Estimates for ideal, clean interfaces

Compound & Theory & Remark & Work of separation [J/m²] \\
\hline
Fm-3m LaMg3(100)/Im-3m W(111) & ML-estimated r2SCAN+rVV10 & - & 3.17 \\
Im-3m V(100) on I4/mcm Co2B(101) & ML-estimated r2SCAN+rVV10 & - & 4.87 \\
Pnma SrNbO3(100) on Pm-3m KMgH3(110) & ML-estimated r2SCAN+rVV10 & this method failed a lab check: work of separation & 2.21 \\
Au(001)–zircon-type YVO4(100) interface & ML-estimated r2SCAN+rVV10 & this method failed a lab check: a work of adhesion's change between two substrates & 0.63 \\
Pm-3m Ca3BiN(100) on Fm-3m SrTe(100) & ML-estimated r2SCAN+rVV10 & - & 0.89 \\
P-3m1 Ni2In3(10-10) on Fm-3m Rh(110) & ML-estimated r2SCAN+rVV10 & - & 3.48 \\
Pm-3m Sc3InN(110)/Fm-3m Pb(110) & ML-estimated r2SCAN+rVV10 & - & 1.69 \\
P6_3/mmc Hf(0001)/Pm-3m ZrRu(111) & ML-estimated r2SCAN+rVV10 & - & 4.74 \\
Cmcm ZrTe5(021)/Pmmn Ag3Sn(100) & ML-estimated r2SCAN+rVV10 & - & 0.65 \\
I4/mmm MoSi2(001)/P6_3/mmc SrAgP(0001) & ML-estimated r2SCAN+rVV10 & this method failed a lab check: work of separation & 1.56 \\
P6_3/mmc Ti2AlN(0001)/R-3m Ti8C5(01-12) & ML-estimated r2SCAN+rVV10 & - & 3.95 \\
P63/mmc Zr(0001) on Pm-3m LuPd(100) & ML-estimated r2SCAN+rVV10 & - & 3.35 \\
Fm-3m HfC(100)/P4/mmm NbIr(100) & ML-estimated r2SCAN+rVV10 & - & 3.8 \\
Fd-3m La2Sn2O7(100)/Fm-3m RbF(100) & ML-estimated r2SCAN+rVV10 & - & 0.41 \\
Fd-3m MgAl2O4(110)/Pm-3m BaZrO3(110) & ML-estimated r2SCAN+rVV10 & - & 2.8 \\
Fm-3m Cs2PtCl6(111) on R3m InSe(0001) & ML-estimated r2SCAN+rVV10 & - & 0.19 \\
P63/mmc La(0001) on P312 SrGeTeO6(0001) & ML-estimated r2SCAN+rVV10 & this method failed a lab check: work of separation & 1.36 \\
Rh(001) on TiAl-ended Ti3AlN(111) (antiperovskite structure) & ML-estimated r2SCAN+rVV10 & this method has passed no lab check, and failed one on pairs that react & 6.14 \\
P6_3/mmc ScTe(10-13)/Fm-3m Al(100) & ML-estimated r2SCAN+rVV10 & - & 1.67 \\
P-3m1 SiTe2(0001)/F-43m GaAs(110) & ML-estimated r2SCAN+rVV10 & this method failed a lab check: work of separation & 0.25 \\
Pmmn Ag3Sn(001)/I4/mmm RbAgO(110) & ML-estimated r2SCAN+rVV10 & this method failed a lab check: work of separation & 0.54 \\
Fm-3m NdTe(100) on Pmn21 Te2SO7(010) & ML-estimated r2SCAN+rVV10 & this method failed a lab check: work of separation & 0.66 \\
Pm-3m CoAl(110) on P42/nmc ZrO2(001) & ML-estimated r2SCAN+rVV10 & this method failed a lab check: work of separation & 1.35 \\
C2/m Ni3Sn4(100)/Fm-3m CeO2(110) & ML-estimated r2SCAN+rVV10 & this method failed a lab check: work of separation & 1.6 \\
I4/mcm W5Si3(100)/I4/mmm SrO2(001) & ML-estimated r2SCAN+rVV10 & this method failed a lab check: work of separation & 2.89 \\
I4/mcm Co2B(110)/Pm-3n Nb3Ge(111) & ML-estimated r2SCAN+rVV10 & - & 5.54 \\
P4_132 Ta3Al2C(110)/Pm-3n Mo3Si(110) & ML-estimated r2SCAN+rVV10 & - & 5.38 \\
Im-3m V(110) on Cmcm Gd3NbO7(010) & ML-estimated r2SCAN+rVV10 & this method failed a lab check: work of separation & 1.63 \\
P-3m1 Ni2In3(0001) on I41/a CaWO4(001) & ML-estimated r2SCAN+rVV10 & this method failed a lab check: work of separation & 0.45 \\
R-3m LaCuO2(01-12) on F-43m GaSb(100) & ML-estimated r2SCAN+rVV10 & - & 0.86 \\
Fm-3m Rb2O(110)/Fm-3m CaO(100) & ML-estimated r2SCAN+rVV10 & - & 0.51 \\
P63/mmc Nb2GaC(0001) on P-3m1 ZrTe2(0001) & ML-estimated r2SCAN+rVV10 & - & 1.98 \\